Surrogate-model predictions for real and hypothetical materials

Li3HfZr2P6C3N3 (R-3c)
functional: ML-r2SCANh
high-frequency dielectric constant ε∞: 8.3

RbBi5S8 (Cm)
functional: ML-r²SCAN
r2SCAN high-frequency relative permittivity: 9.6

SrCa2AgSnF9 (P-1)
functional: ML-r2SCAN and HSE06
high-frequency dielectric constant ε∞: 2.56

barium palladium fluoride BaPd2F10 (C2/c)
functional: ML-r2SCAN and r2SCAN+rVV10
high-frequency dielectric constant ε∞: 3.10

RbY(SO4)2 (P4_2/m)
functional: ML-HSE06
high-frequency dielectric constant ε∞: 2.58

ordered KCuSe0.5S0.5 (P2)
functional: ML-r²SCAN
r2SCAN high-frequency relative permittivity: 4.24

K8Na8MnFe7O16 (P1)
functional: ML-HSE06
high-frequency dielectric constant ε∞: 3.08

calcium platinum hafnium oxide Ca23PtHf4O32 (Cmmm)
functional: ML-HSE06
high-frequency dielectric constant ε∞: 3.37

NaCrS2 (sodium chromium disulfide) (R-3m)
functional: ML-HSE06
high-frequency dielectric constant ε∞: 6.20

NaYMgMoN4 (I-4)
functional: ML-r²SCAN
r2SCAN high-frequency relative permittivity: 5.75

MgTa2O6 (magnesium tantalate) (Pbcn)
functional: ML-HSE06, on the structure from r2SCAN+U
high-frequency dielectric constant ε∞: 4.07

NaBSe2 (I-42d)
functional: ML-HSE06
high-frequency dielectric constant ε∞: 5.43

Pb2TeI2 (R-3m)
functional: ML-r²SCAN
high-frequency dielectric constant ε∞: 8.9

CuAsH5 (C2/c)
functional: ML-HSE06
high-frequency dielectric constant ε∞: 4.00

LiY2AgTe4 (P2/m)
functional: ML-HSE06
high-frequency dielectric constant ε∞: 8.1

strontium gallium titanium oxide Sr3Ga10TiO20 (C2/m)
functional: ML-r²SCAN
high-frequency dielectric constant ε∞: 3.52

BeAl5Ga3Ag6Se16 (P-6)
functional: ML-HSE06
high-frequency dielectric constant ε∞: 6.02

Sr2SiO4 (Cmc21)
functional: ML-r2SCAN and HSE06
high-frequency dielectric constant ε∞: 3.12

Mn8Al7NiSb7O38 (P321)
functional: ML-HSE06
high-frequency dielectric constant ε∞: 3.67

Rb4ZrSe4 (P42/nmc)
functional: ML-HSE06
high-frequency dielectric constant ε∞: 3.38

ordered K0.4Rb0.6BaF3 (Pm-3m)
functional: ML-r²SCAN
high-frequency dielectric constant ε∞: 2.06

WVF6 (R-3m)
functional: ML-HSE06
high-frequency dielectric constant ε∞: 2.46

WO2Cl2 (Cmcm)
functional: ML-HSE06
high-frequency dielectric constant ε∞: 3.91

InGeSe3 (C2/m)
functional: ML-HSE06
high-frequency dielectric constant ε∞: 8.0

ordered Na0.5Li0.5CoO2 (I-42d)
functional: ML-HSE06
high-frequency dielectric constant ε∞: 4.26

LiSb3O8 (R3)
functional: ML-r2SCAN and HSE06
high-frequency dielectric constant ε∞: 3.79

HfGeO4 (I41md)
functional: ML-r²SCAN
high-frequency dielectric constant ε∞: 4.41

chromium nickel mercury fluoride CrNi2HgF9 (Pna2_1)
functional: ML-r2SCAN+U and HSE06
high-frequency dielectric constant ε∞: 2.64

gallium vanadium oxide Ga4V2O9 (P-3c1)
functional: ML-r2SCAN+U and HSE06
high-frequency dielectric constant ε∞: 4.40

CoW(NO4)2 (P21/m)
functional: ML-HSE06
high-frequency dielectric constant ε∞: 3.27

lithium aluminum boride LiAlB14 (Imma)
functional: ML-r²SCAN
high-frequency dielectric constant ε∞: 8.4

YScS2Br2 (Pmmn)
functional: ML-r²SCAN
r2SCAN high-frequency relative permittivity: 4.62